Estimates, from a fitted model

For each compound: ML-estimated thermal conductivity [W m⁻¹ K⁻¹]; ML-estimated characteristic Debye temperature [K]; ML-estimated heat of formation [eV/atom]; ML-estimated fusion temperature [K]; ML-estimated H_V [gigapascals]
Ag2GeTeSe2: 0.282 160 -0.20 859 1.35
AsIr2: 37.5 280 -0.15 1836 8.8
Ca0.97Mg0.03CO3: 2.35 500 -2.5 1345 2.71
Rb4Li3PbF9: 0.71 250 -2.8 866 1.23
LaB: 18.7 300 -0.38 1716 4.81
RuSi0.08As1.92 [Pnnm, #58]: 10.5 460 -0.38 1468 9.7
RbAlS3: 1.04 210 -1.2 852 1.49
KAg3S2: 0.470 190 -0.50 1069 0.52
BiCl2KO [Cmcm]: 0.70 180 -1.6 792 0.79
In2GaF9: 4.83 320 -2.9 1234 2.67
SrFe4P12: 9.0 650 -0.53 1522 11.2
S8Sn3Si: 1.93 220 -0.57 995 2.19
PrBaSO: 14.3 250 -2.8 1997 3.76
Cs2FeH8Cl5O4: 1.21 200 -1.3 520 1.11
As2HfSr2: 1.50 240 -1.2 1924 3.73
KAlS2: 2.34 260 -1.6 1266 1.28
Al2C9O12: 5.5 270 -1.2 502 2.67
La3Fe5O12: 4.32 460 -2.6 1795 8.5
Ho2As7Ru12: 9.4 340 -0.46 1841 7.1
SrZnSn3As4: 1.42 240 -0.41 1071 3.20
Yb2CuAs2CO11: 2.98 370 -2.2 1484 6.6
YMnPS5: 1.83 290 -1.2 1260 2.60
TiBiPt: 2.93 220 -0.55 1410 3.81
GaSb3As2: 2.10 230 -0.11 707 2.55
AgGa5Se8: 1.64 230 -0.68 1246 2.82
BaLu0.25Sb0.75Te3: 0.473 170 -1.0 1191 1.27
NaGe3AlSe8: 0.71 200 -0.62 878 2.79
CuCr0.5Sn1.5S4: 1.08 280 -0.57 1093 2.84
Co0.67CuGe1.33S4: 1.66 290 -0.49 1042 3.63
MgH5PC4N2O4: 2.37 370 -0.9 587 2.65
Li3Ca4Y3Ge2S14: 1.41 340 -1.8 1406 3.64
DyFeSb [F-43m, #216]: 4.17 260 -0.70 1762 4.03